Surrogate-model predictions

crystal & functional & remark & W$_{sep}$ [J/m2] \\
\hline
hexagonal NiSb(0001)/tetragonal CuAu(110) stack & ML-r2SCAN+rVV10 & - & 2.85 \\
P4/mmm CoPt(001) on Fm-3m Cs2PbCl6(111) & ML-r2SCAN+rVV10 & this method failed a lab check: work of separation & 1.95 \\
Pnma BaI2(100) on Fm-3m KBr(100) & ML-r2SCAN+rVV10 & - & 0.18 \\
face-centered cubic Ag(100)/cubic LaNi$_{2}$(100) stack & ML-r2SCAN+rVV10 & - & 2.16 \\
cubic Ca(111)/hexagonal SrAg$_{5}$(0001) stack & ML-r2SCAN+rVV10 & - & 1.78 \\
orthorhombic BaAg$_{2}$(011)/hexagonal MoTe$_{2}$(0001) stack & ML-r2SCAN+rVV10 & this method failed a lab check: work of separation & 0.69 \\
Pm-3m NdCd(100) on P63/mmc Tb(0001) & ML-r2SCAN+rVV10 & - & 2.45 \\
tetragonal CoGa$_{3}$(001)/tetragonal KN$_{3}$(001) stack & ML-r2SCAN+rVV10 & this method failed a lab check: work of separation & 0.85 \\
Na(110) on LaGaO3(010) (orthorhombic perovskite structure) & ML-r2SCAN+rVV10 & this method failed a lab check: a work of adhesion's change between two substrates & 2.25 \\
Cu$_{3}$Au(111) on top of PbF$_{2}$(111) & ML-r2SCAN+rVV10 & this method failed a lab check: a work of adhesion's change between two substrates & 0.78 \\
cubic Fe(111)/cubic GaP(110) stack & ML-r2SCAN+rVV10 & this method failed a lab check: work of separation & 2.73 \\
face-centered cubic Au(100)/tetragonal VNi$_{3}$(101) stack & ML-r2SCAN+rVV10 & - & 3.82 \\
half-Heusler NbFeSb(110)/trigonal MgI$_{2}$(0001) stack & ML-r2SCAN+rVV10 & - & 0.25 \\
tetragonal CuAlSe$_{2}$(110)/pyrochlore-type La$_{2}$Zr$_{2}$O$_{7}$(110) stack & ML-r2SCAN+rVV10 & - & 0.91 \\
face-centered cubic Ag(100)/ζ-Fe2N-type W$_{2}$C(010) stack & ML-r2SCAN+rVV10 & - & 2.74 \\
Pb(001) on top of CaSnO$_{3}$(001) & ML-r2SCAN+rVV10 & this method failed a lab check: a work of adhesion's change between two substrates & 0.68 \\
β-MoTe$_{2}$(001)/α-Ga(111) stack & ML-r2SCAN+rVV10 & - & 0.63 \\
Sr(111) on top of Ta$_{2}$O$_{5}$(100) & ML-r2SCAN+rVV10 & this method failed a lab check: a work of adhesion's change between two substrates & 1.35 \\
Fm-3m CdF2(110) on I4/mmm K2MgH4(001) & ML-r2SCAN+rVV10 & - & 0.78 \\
hexagonal HfB$_{2}$(10$\bar{1}$1)/hexagonal TaSi$_{2}$(10$\bar{1}$0) stack & ML-r2SCAN+rVV10 & - & 3.22 \\
P63/mmc Zr2InN(0001) on P-3m1 Pr2O3(0001) & ML-r2SCAN+rVV10 & this method failed a lab check: work of separation & 1.95 \\
R-3 SbI3(0001) on P-3m1 Sm2O2S(0001) & ML-r2SCAN+rVV10 & - & 0.37 \\
monoclinic Ta$_{2}$O$_{5}$(100)/rutile-type CoF$_{2}$(101) stack & ML-r2SCAN+rVV10 & - & 2.25 \\
orthorhombic Cs$_{2}$P$_{3}$(001)/tetragonal BaTe$_{2}$(112) stack & ML-r2SCAN+rVV10 & - & 0.3 \\